Estimated by a model fitted to DFT

[ML-r²SCAN+rVV10] Ca(111) [Fm-3m]/TiAl(101) [P4/mmm] interface: ideal work of separation = 2 J/m2
[ML-r²SCAN+rVV10] K(110) [Im-3m]/InF3(01-12) [R-3c] interface (remark: this method failed a lab check: work of separation): ideal work of separation = 2 J/m2
[ML-r²SCAN+rVV10] Li(110) [Im-3m]/BaWO4(112) [I41/a] interface (remark: this method failed a lab check: work of separation): ideal work of separation = 0.9 J/m2
[ML-r²SCAN+rVV10] Ibam V6Si5(010) on Pnma Pt3Ge2(101): ideal work of separation = 3.3 J/m2
[ML-r²SCAN+rVV10] ScAl3(111) [Pm-3m]/YCu5(10-10) [P6/mmm] interface: ideal work of separation = 2.7 J/m2
[ML-r²SCAN+rVV10] TaN(10-10) [P-6m2]/Sb2Se3(100) [Pnma] interface (remark: this method failed a lab check: work of separation): ideal work of separation = 0.4 J/m2
[ML-r²SCAN+rVV10] CrB4(001) [Pnnm]/Al2O3(0001) [R-3c] interface (remark: this method failed a lab check: work of separation): ideal work of separation = 1.5 J/m2
[ML-r²SCAN+rVV10] HoMg(110) [Pm-3m]/BaSnF6(11-20) [R-3] interface (remark: this method failed a lab check: work of separation): ideal work of separation = 3.3 J/m2
[ML-r²SCAN+rVV10] Cd(0001) [P63/mmc]/GdTaO4(001) [P2/c] interface (remark: this method failed a lab check: work of separation): ideal work of separation = 0.5 J/m2
[ML-r²SCAN+rVV10] C(0001) [P63/mmc]/CaO2(001) [I4/mmm] interface (remark: this method failed a lab check: work of separation): ideal work of separation = 0.3 J/m2
[ML-r²SCAN+rVV10] YCo5(10-10) [P6/mmm]/LiCl(100) [Fm-3m] interface (remark: this method failed a lab check: work of separation): ideal work of separation = 0.5 J/m2
[ML-r²SCAN+rVV10] orthorhombic perovskite-type NaTaO3(010) with a Ti(0001) overlayer (remark: this method failed a lab check: a work of adhesion's change between two substrates): ideal work of separation = 1.4 J/m2